A fitted model's guesses for materials that may not exist.

| formula | space group | functional | reflectance at a wavelength of 450 nm [%] |
|---|---|---|---|
| NiRuGaAl | P4mm | ML-r2SCAN | 42.2 |
| Ba3Au2Ga2 | Immm | ML-r2SCAN | 43.5 |
| Ca2Pd6As | R-3m | ML-r2SCAN | 49.0 |
| Nb4IrC2N | P-6m2 | ML-r2SCAN | 52.6 |
| Y2PtZn | Cmmm | ML-r2SCAN | 37.7 |
| ScMoFe | Imma | ML-r2SCAN | 57.7 |
| MnNi6Pd | P4/mmm | ML-r2SCAN | 62.5 |
| Pd4AlSi | Pmc21 | ML-r2SCAN | 50.8 |
| MgRuAl2 | Cmcm | ML-r2SCAN | 45.4 |
| ordered Sb0.5P0.5Cr | Pm | ML-r2SCAN+rVV10 | 45.0 |
| Ga8Zn | I4/mmm | ML-r2SCAN | 91.0 |
| Mg2In8CoRh2 | Cm | ML-r2SCAN | 59.7 |
| Dy2FeB6 | Pbam | ML-r2SCAN | 44.0 |
| CeNdGa3P3C2 | Pm-3m | ML-r2SCAN | 44.2 |
| Sc9Ga3Co2Pt13 | P3 | ML-r2SCAN | 46.4 |
| Hf2Nb2N3 | C2/m | ML-r2SCAN | 51.7 |
| ScMo | P4/nmm | ML-r2SCAN | 51.2 |
| Mg4In2CoPd7 | R3 | ML-r2SCAN | 52.8 |
| C6ON2S4F | Cmc21 | ML-r2SCAN+rVV10 | 14.9 |
| titanium(IV) telluride | R-3m | ML-r2SCAN+rVV10 | 36.0 |
| Ca3Au7Co4 | C2/m | ML-r2SCAN | 55.2 |
| Mg2Rh3Si | R-3m | ML-r2SCAN | 59.0 |
| La2GeB2 | Immm | ML-r2SCAN | 47.1 |
| YNbPtAl | F-43m | ML-r2SCAN | 50.2 |
| CaAu2GaGe | P4/nmm | ML-r2SCAN | 51.3 |
| BaScCu | P4/nmm | ML-r2SCAN | 43.8 |
| Dy3Pt2Ga9 | Immm | ML-r2SCAN | 55.4 |
| Zn8Al2In | C2/m | ML-r2SCAN | 83.6 |
| Mg3RhAu2 | P4/mmm | ML-r2SCAN | 69.2 |
| W2Rh9Ga | P4/mmm | ML-r2SCAN | 68.3 |
| HfNi6Si4 | P-6m2 | ML-r2SCAN | 45.5 |
| LuAu2 | I4/mmm | ML-r2SCAN | 47.4 |